compound; space group; theory; vacuum work function [eV]
Sc2Rh3Hf (10-10); P6_3/mmc; ML-DFT (r2SCAN); 3.59
YCr2O6 (10-10); P-31m; ML-DFT (r2SCAN); 5.95